Learned estimates of DFT results for materials that may not exist

When a Nb antisite on the Sr site in Sr4Nb2O9 (P6_3/m) is calculated with ML-r2SCAN with HSE06 band edges (remark: further charges may be stable), the donor level (+1/0) above E_v is 4.09 eV.
When N incorporated on the O sublattice in MnSc7V8O32 (P1) is calculated with ML-DD-RSH-CAM (remark: further charges may be stable), the donor level (+1/0) above E_v is 1.90 eV.
When a vacant S site in La4Si2O7S3 (I4_1/amd) is calculated with ML-r2SCAN with HSE06 band edges (remark: further charges may be stable), the donor level (+1/0) above E_v is 3.40 eV.
When Mg incorporated on the Na sublattice in Na3GaO3 (C2/m) is calculated with ML-hybrid DFT (HSE06) (remark: further charges may be stable), the donor level (+1/0) above E_v is 4.18 eV.
When interstitial N in YAlN2 (Pmc21) is calculated with ML-hybrid DFT (HSE06) (remark: further charges may be stable), the donor level (+1/0) above E_v is 0.79 eV.
When Gd incorporated on the Zn sublattice in BeZnSi2P4 (I-4) is calculated with ML-r2SCAN with HSE06 band edges (remark: further charges may be stable; 4f levels left out), the donor level (+1/0) above E_v is 1.83 eV.
We ran ML-hybrid DFT (HSE06) on Si on Ga's site in GaAl3Sb4 (P-43m) (remark: further charges may be stable) and found that its donor level (+1/0) above E_v is 1.13 eV.
We ran ML-DD-RSH-CAM on a vacant N site in ZnHfN2 (P3m1) (remark: further charges may be stable) and found that its donor level (+1/0) above E_v is 3.07 eV.
When As on Al's site in Sr3Al3As5 (R-3c) is calculated with ML-r2SCAN+rVV10 with HSE06 band edges (remark: further charges may be stable), the donor level (+1/0) above E_v is 0.36 eV.
We ran ML-r2SCAN with HSE06 band edges on Mg incorporated on the Cu sublattice in Cu2Ga2TeS3 (C2) (remark: further charges may be stable) and found that its donor level (+1/0) above E_v is 1.72 eV.
We ran ML-hybrid DFT (HSE06) on a H interstitial in InGaN2 (Pmc2_1) (remark: further charges may be stable) and found that its donor level (+1/0) above E_v is 1.58 eV.
When Zr incorporated on the La sublattice in LaMn2TlZn2Se2S4 (P6_3/mmc) is calculated with ML-hybrid DFT (HSE06) (remark: further charges may be stable), the donor level (+1/0) above E_v is 1.51 eV.
When Sn incorporated on the In sublattice in La3Mg2In3SiTe10 (P6_3mc) is calculated with ML-r2SCAN+rVV10 with HSE06 band edges (remark: further charges may be stable), the donor level (+1/0) above E_v is 0.63 eV.
When Tb incorporated on the Ca sublattice in Ca2PdO4 (Pbam) is calculated with ML-hybrid DFT (HSE06) (remark: further charges may be stable; 4f levels left out), the donor level (+1/0) above E_v is 1.70 eV.
We ran ML-DD-RSH-CAM on Yb incorporated on the La sublattice in LaCuS2 (P2_1/c) (remark: further charges may be stable) and found that its donor level (+1/0) above E_v is 0.17 eV.
When Nb incorporated on the Al sublattice in AuAlTe2 (Ibam) is calculated with ML-r2SCAN+rVV10 with HSE06 band edges (remark: further charges may be stable), the donor level (+1/0) above E_v is 0.45 eV.
We ran ML-DD-RSH-CAM on Si incorporated on the Sb sublattice in RbSbBrF3 (P-1) (remark: further charges may be stable) and found that its donor level (+1/0) above E_v is 3.48 eV.
We ran ML-hybrid DFT (HSE06) on Cu on Mg's site in K2MgH4 (I4/mmm) (remark: further charges may be stable) and found that its donor level (+1/0) above E_v is 2.40 eV.
When F incorporated on the S sublattice in hafnium disulfide (P6_3/mmc) is calculated with ML-hybrid DFT (HSE06) (remark: further charges may be stable), the donor level (+1/0) above E_v is 1.86 eV.
We ran ML-hybrid DFT (HSE06) on Sc on B's site in KNa2BO3 (Pmmn) (remark: further charges may be stable) and found that its donor level (+1/0) above E_v is 0.75 eV.
When V on Ge's site in CaGe2O5 (P-1) is calculated with ML-r2SCAN with HSE06 band edges (remark: further charges may be stable), the donor level (+1/0) above E_v is 2.51 eV.
We ran ML-r2SCAN with HSE06 band edges on a vacant Ta site in Ta2Te3Se8 (Pbam) (remark: further charges may be stable) and found that its donor level (+1/0) above E_v is 0.40 eV.
We ran ML-r2SCAN with HSE06 band edges on interstitial H in MoSi2 (P6222) (remark: further charges may be stable) and found that its donor level (+1/0) above E_v is 0.51 eV.
We ran ML-hybrid DFT (HSE06) on Cl incorporated on the O sublattice in vanadium pentoxide (Cmcm) (remark: further charges may be stable) and found that its donor level (+1/0) above E_v is 2.52 eV.